ML-r2SCAN+rVV10 predicts that a dilute Mn impurity in elemental bismuth (#166) has a dissolution energy from the elemental solute of 1.04 eV. ML-r²SCAN predicts that VNi2Ge (#123) has a predicted electronic band gap of 0.00 eV. ML-r2SCAN with HSE06 band edges gives H at an interstitial site in AgZn3InS5 (#1) (in the growth that favours it most) (remark: further charges may be stable) a midgap formation energy of 1.38 eV. ML-r2SCAN+rVV10 predicts that Re(0001) bonded to Sr-terminated SrMoO3(001) (remark: this method failed a lab check) has a W_sep of 1.38 J m⁻².